Output of a DFT surrogate for real and hypothetical materials.

Task: estimate the ML-r²SCAN with HSE06 band edges result for Er on Zn's site in ZnP2S6 (space group C2/c) (remark: further charges may be stable; 4f levels left out).
Answer: transition level above valence band (+1/0) 1.58 eV

Q: What does ML-DD-RSH-CAM give for a F vacancy in F3 Rh1 (space group Pm3̄m) (remark: further charges may be stable)?
A: The transition level above valence band (+1/0) is 2.14 eV.

Task: estimate the ML-DD-RSH-CAM result for Zr on La's site in La2GaN3 (space group C2/c) (remark: further charges may be stable).
Answer: transition level above valence band (+1/0) 2.64 eV

Q: What does ML-r²SCAN with HSE06 band edges give for an Al vacancy in Al2 Ge2 O8 Sr1 (space group P2₁/c) (remark: further charges may be stable)?
A: The transition level above valence band (+1/0) is 1.89 eV.

Q: What does ML-r²SCAN with HSE06 band edges give for Si-site Te in Zn₂SiO₄ phase II (remark: further charges may be stable)?
A: The transition level above valence band (+1/0) is 3.10 eV.

Task: estimate the ML-hybrid DFT (HSE06) result for Si-site N in As2 Si1 Zn1 (space group I4̄2d) (remark: further charges may be stable).
Answer: transition level above valence band (+1/0) 0.61 eV

Task: estimate the ML-r²SCAN with HSE06 band edges result for Mg-site Er in Mg2 O4 Si1 (space group Fd3̄m) (remark: further charges may be stable; 4f levels left out).
Answer: transition level above valence band (+1/0) 6.57 eV

Task: estimate the ML-hybrid DFT (HSE06) result for Ge on Sn's site in SnF4 (space group I4/mmm) (remark: further charges may be stable).
Answer: transition level above valence band (+1/0) 1.21 eV

Task: estimate the ML-r²SCAN+rVV10 with HSE06 band edges result for P-site S in Cu1 P10 (space group P1̄) (remark: further charges may be stable).
Answer: transition level above valence band (+1/0) 1.30 eV

Task: estimate the ML-hybrid DFT (HSE06) result for interstitial Cd in Cd1 S1 (space group Fm3̄m) (remark: further charges may be stable).
Answer: transition level above valence band (+1/0) 1.22 eV

Q: What does ML-DD-RSH-CAM give for an O-on-Pb antisite in Ga4 O8 Pb1 (space group C2/m) (remark: further charges may be stable)?
A: The transition level above valence band (+1/0) is 2.37 eV.

Q: What does ML-r²SCAN with HSE06 band edges give for a F vacancy in F6 Hg1 La1 Na1 (space group P3) (remark: further charges may be stable)?
A: The transition level above valence band (+1/0) is 4.39 eV.

Task: estimate the ML-r²SCAN+rVV10 with HSE06 band edges result for O on Se's site in Nb2Se9 (space group P-1) (remark: further charges may be stable).
Answer: transition level above valence band (+1/0) 0.28 eV

Q: What does ML-DD-RSH-CAM give for As on Si's site in Sr3Si2O7 (space group Fmm2) (remark: further charges may be stable)?
A: The transition level above valence band (+1/0) is 5.22 eV.

Q: What does ML-r²SCAN with HSE06 band edges give for Sc on Zn's site in Zn4P6ON12 (space group I-43m) (remark: further charges may be stable)?
A: The transition level above valence band (+1/0) is 3.76 eV.

Task: estimate the ML-hybrid DFT (HSE06) result for a P-on-Ge antisite in Cd8 Ge4 P16 Sn3 Zr1 (space group I4̄) (remark: further charges may be stable).
Answer: transition level above valence band (+1/0) 1.48 eV

Q: What does ML-hybrid DFT (HSE06) give for P-site Te in As1 In3 P2 (space group Cc) (remark: further charges may be stable)?
A: The transition level above valence band (+1/0) is 1.08 eV.

Task: estimate the ML-r²SCAN with HSE06 band edges result for Na-site Ca in Cd2 Na14 O9 (space group P3̄) (remark: further charges may be stable).
Answer: transition level above valence band (+1/0) 2.77 eV

Q: What does ML-r²SCAN with HSE06 band edges give for a H interstitial defect in K2 S4 Sr1 Th1 (space group P2/m) (remark: further charges may be stable)?
A: The transition level above valence band (+1/0) is 2.16 eV.

Task: estimate the ML-r²SCAN with HSE06 band edges result for a F vacancy in Au4 Cu2 F22 Mg1 Sn1 (space group P4bm) (remark: further charges may be stable).
Answer: transition level above valence band (+1/0) 1.52 eV

Task: estimate the ML-r²SCAN+rVV10 with HSE06 band edges result for Ca vacancy in CaMnSiS4 (space group Cmcm) (remark: further charges may be stable).
Answer: transition level above valence band (+1/0) 0.34 eV

Q: What does ML-hybrid DFT (HSE06) give for Sn-site Sb in Ag2 Cd1 S4 Sn1 (space group I4̄2m) (remark: further charges may be stable)?
A: The transition level above valence band (+1/0) is 1.02 eV.

Task: estimate the ML-r²SCAN with HSE06 band edges result for O-site Cl in O7 Pd1 Rb4 Si2 (space group P1̄) (remark: further charges may be stable).
Answer: transition level above valence band (+1/0) 2.13 eV

Q: What does ML-hybrid DFT (HSE06) give for As-site C in Al1 As20 Cd9 Rb3 Si3 (space group Ibam) (remark: further charges may be stable)?
A: The transition level above valence band (+1/0) is 0.08 eV.

Q: What does ML-r²SCAN with HSE06 band edges give for Cu-site Co in Al1 Cu1 S2 (space group P4̄m2) (remark: further charges may be stable)?
A: The transition level above valence band (+1/0) is 1.29 eV.

Q: What does ML-hybrid DFT (HSE06) give for S-site As in S3 Sr1 (space group P4̄2₁m) (remark: further charges may be stable)?
A: The transition level above valence band (+1/0) is 0.55 eV.

Task: estimate the ML-hybrid DFT (HSE06) result for interstitial Li in Li5Mn3Sn2O12 (space group P4332) (remark: further charges may be stable).
Answer: transition level above valence band (+1/0) 2.93 eV

Task: estimate the ML-r²SCAN with HSE06 band edges result for a Ni interstitial defect in O3 Sn1 Zn1 (space group R3c) (remark: further charges may be stable).
Answer: transition level above valence band (+1/0) 3.07 eV

Task: estimate the ML-hybrid DFT (HSE06) result for interstitial F in F6 Ge1 Ra1 (space group R3̄m) (remark: further charges may be stable).
Answer: transition level above valence band (+1/0) 1.00 eV

Task: estimate the ML-r²SCAN with HSE06 band edges result for interstitial Sr in Ca1 O8 S2 Sr1 (space group P3̄m1) (remark: further charges may be stable).
Answer: transition level above valence band (+1/0) 5.33 eV

Q: What does ML-r²SCAN with HSE06 band edges give for a H interstitial defect in O9 Sr3 W2 (space group C2/c) (remark: further charges may be stable)?
A: The transition level above valence band (+1/0) is 3.72 eV.

Q: What does ML-r²SCAN with HSE06 band edges give for a F-on-Se antisite in F1 Se1 Y1 (space group P4/nmm) (remark: further charges may be stable)?
A: The transition level above valence band (+1/0) is 1.95 eV.